# Learned estimates of DFT results

Calculations on tetragonal In1 N5 Y4(101) in I4/m with ML-r²SCAN yield a surface energy γ of 1.41 J m⁻².

Calculations on monoclinic Ag1 Be1 Br4 Tl1 in P21/m with ML-r2SCAN+rVV10 yield an E_f of -0.90 eV per atom.

Calculations on Pb15AuTe24 in P1 with ML-r2SCAN+rVV10 yield an estimated band gap of 0.00 eV.

Calculations on trigonal Au2 Ca2 Ga1 Ge1 in P3m1 with ML-r²SCAN yield an E_f of -0.73 eV per atom.

With ML-r²SCAN, we obtain for Hf4GeSi3 in Pmm2 a bulk resistivity at room temperature of 20.3 μΩ cm.

With ML-r2SCAN+rVV10 with HSE06 band edges, we obtain for Pt2Si(112) [I4/mmm] on a Cu3NbS4(110) [P-43m] substrate (remark: this method failed a lab check) a Schottky barrier Φ_n of 1.36 eV.

With ML-r2SCAN with HSE06 band edges, we obtain for ZnO(0001) contacted by ScAg4 (remark: this method failed a lab check) a Schottky barrier Φ_n of -0.68 eV.

With ML-HSE06 + SOC, we obtain for the junction between Zn0.4375Cd0.3125Mg0.25S0.125Te0.875 and CdxMg1−xS (x = 0.0625) on a (001) InP substrate (remark: this method failed a lab check) an E_v(Zn0.4375Cd0.3125Mg0.25S0.125Te0.875) - E_v(Cd0.0625Mg0.9375S) of 2.12 eV.

Calculations on Cd3Al on amorphous ZrO2 with 4.5 O/nm² between them with ML-r²SCAN (remark: a learned potential made the glass) yield an unrelaxed work of separation of 3.37 J m⁻².

Calculations on orthorhombic Be3 Cl3 I4 Tl1 in Ima2 with ML-r2SCAN+rVV10 yield an E_f of -1.09 eV per atom.

Calculations on orthorhombic C6 Gd1 N9(001) in Cmcm (from the bulk band edges) with ML-HSE06 yield an ionization potential of 8.02 eV.

With ML-r²SCAN, we obtain for the amorphous SiO2/HfO2 interface modified by an oxide layer of 75 at.% Al and 25 at.% Bi on a cation basis (remark: a learned potential made the glass; this method failed a lab check; the HfO2 is largely crystalline) a threshold voltage shift of -0.133 V.

With ML-r²SCAN, we obtain for tetragonal As1 Ti1 Zr1 in I4/mmm a bulk resistivity at room temperature of 20.2 μΩ cm.

Calculations on C6H12CaIrO12 in C2/c with ML-r2SCAN+U+rVV10 yield an average electron effective mass of 23.5 m_0.

With ML-r2SCAN+rVV10 with HSE06 band edges, we obtain for Ge on P's site in MgGeP2 in I-42d (in the growth that favours it most) (remark: further charges may be stable) a midgap formation energy of 1.52 eV.

Calculations on BeCu2Hg2TeSe4S2 in Fmm2 with ML-HSE06 yield an estimated band gap of 0.77 eV.

With ML-r²SCAN, we obtain for orthorhombic O4 Sb1 Sr1 in Pbcm an E_f of -1.96 eV per atom.

Calculations on neutral v_Rh in trigonal As2 Ca8 Ga2 Rh7 in P-3m1 (at the Rh-rich extreme) with ML-r2SCAN+rVV10 yield an energy of formation of 0.71 eV.

Calculations on amorphous La0.6Al0.4O1.5 on Ge with ML-r2SCAN with hybrid band edges (remark: a learned potential made the glass; this method failed a lab check) yield a conduction band offset (barrier for electrons) of 2.95 eV.

Calculations on β-Al0.75In0.5Ga0.75O3/β-Al1.5In0.25Ga0.25O3 on β-Al0.75In0.5Ga0.75O3(010) with an ML model of a dielectric-dependent hybrid + SOC (remark: this method failed a lab check) yield an E_c(β-Al1.5In0.25Ga0.25O3) - E_c(β-Al0.75In0.5Ga0.75O3) of 0.92 eV.

With ML-r2SCAN+rVV10 with HSE06 band edges, we obtain for Cr_Mg in orthorhombic Be3 Mg1 Te4 in Amm2 (optimal growth conditions for forming the defect) (remark: further charges may be stable) a midgap formation energy of 0.76 eV.

With ML-r2SCAN with HSE06 band edges, we obtain for c-BN(001) contacted by TiSi (remark: this method failed a lab check) a Schottky barrier Φ_n of 3.16 eV.

With an ML model of the study of adsorption in HSE06 (starting from r2SCAN's structures), we obtain for orthorhombic Ir3 Lu1 Sn2(103) in Imma an E_ads of OH (HSE06) of -0.84 eV.

With ML-r²SCAN, we obtain for tetragonal Co9 Li1 Mg2 in P4/mmm a plasma frequency of 5.20 eV.